glassy Al–Y–Si–Ti–O (17.2 at.% Al, 7.5 at.% Y, 6.7 at.% Si, 6 at.% Ti and 62.5 at.% O) was studied in ML-r2SCAN (remark: a learned potential made the glass), where its ε(0) equals 11.4.
glassy Hf–P–O (22.6 at.% Hf, 9.2 at.% P and 68.2 at.% O) was studied in ML-r2SCAN (remark: a learned potential made the glass), where its ε(0) equals 12.3.
amorphous Al96Y4 oxide was studied in ML-r2SCAN (remark: a learned potential made the glass), where its ε(0) equals 8.9.
glassy Zn–Si–O (29.3 at.% Zn, 13.8 at.% Si and 56.9 at.% O) was studied in ML-r2SCAN (remark: a learned potential made the glass), where its ε(0) equals 9.2.
glassy Zr–Ta–O (17.1 at.% Zr, 14 at.% Ta and 69 at.% O) was studied in ML-r2SCAN (remark: a learned potential made the glass), where its ε(0) equals 21.6.
Within ML-r2SCAN, glassy Al–Hf–Y–O (22.2 at.% Al, 8.8 at.% Hf, 7.3 at.% Y and 61.8 at.% O) (remark: a learned potential made the glass) is found to have an ε(0) of 13.0.
Within ML-r2SCAN, amorphous Si56Se41Ta3 oxide (remark: a learned potential made the glass) is found to have an ε(0) of 5.73.
glassy TaTeSe (atomic ratio Ta:Te:Se = 31:31:38) was studied in ML-r2SCAN (remark: a learned potential made the glass), where its ε(0) equals 18.5.
glassy Y–Ca–B–O–N (18.9 at.% Y, 13.5 at.% Ca, 12.6 at.% B, 43.4 at.% O and 11.5 at.% N) was studied in ML-r2SCAN (remark: a learned potential made the glass), where its ε(0) equals 14.7.
amorphous Si92B8 oxynitride with 17% N was studied in ML-r2SCAN (remark: a learned potential made the glass), where its ε(0) equals 4.33.
amorphous B78Mo22 oxide was studied in ML-r2SCAN (remark: a learned potential made the glass), where its ε(0) equals 5.43.
Within ML-r2SCAN, glassy FeNH (atomic ratio Fe:N:H = 43:49:8, 2.889 g/cc) (remark: a learned potential made the glass) is found to have an ε(0) of 15.3.